In place of calculations or measurements, all entries below give a machine-learned model's estimate of what the named method would yield. Some random noise has been added.

Note on Cu on In's site next to N on As's site in CuAu-I ordered InGaAs2 (P-4m2, an ordered alloy): pairing energy for neutral pair from neutral constituents (energy released on pairing) with estimated HSE06 hybrid DFT is -0.1 eV.
This section concerns the ruthenium interstitial trapped by a complex of one vacancy and two Sb on adjoining lattice sites in Si-I (remark: all defects neutral), whose interstitial-to-cluster binding energy in estimated HSE06 hybrid DFT is 3.1 eV.
Estimated HSE06 hybrid DFT | a Sc_Si-Ru_Si pair in zinc blende Si0.5Ge0.5 (compositionally ordered alloy) | binding energy (positive if they attract) (between neutral defects) | 0.75 eV
For a system consisting of a gold–manganese defect pair (Au_Sn–Mn_Sn) in rutile tin dioxide, the estimated HSE06 hybrid DFT pair binding energy (neutral pair from neutral constituents, energy cost of separating the pair) is 0.70 eV.
Estimated r2SCAN meta-GGA puts the segregation energy for one zirconium atom in an interstitial position at an interface site in the Zr₃In/Si (100) stack (remark: an idealized interface) at -2.93 eV.
For the binding energy of the complex for neutral pair from neutral constituents (> 0 is attractive) of the Hf-Fe pair (Hf<sub>Ge</sub>–Fe<sub>i</sub>) in zinc-blende Si<sub>0.5</sub>Ge<sub>0.5</sub> (long-range-ordered alloy), estimated HSE06 hybrid DFT yields about 1.6 eV.
Evaluating the E_bind for neutral defects (positive = bound) for a Be_Ga-Cuᵢ pair in alpha-gallium(III) nitride with estimated HSE06 hybrid DFT gives 4.0 eV.
Within the estimated HSE06 hybrid DFT approximation, the Eb (positive means attraction) for neutral pair from neutral constituents for a pair made of an In substitutional on Ge and interstitial Cu in zincblende SiGe (compositionally ordered alloy) takes the value 1.1 eV.
Entry for the W₅Si₃/Si (111) interface with a single nitrogen atom replacing Si (remark: an idealized interface): estimated r2SCAN meta-GGA interfacial segregation energy = -2.2 eV.
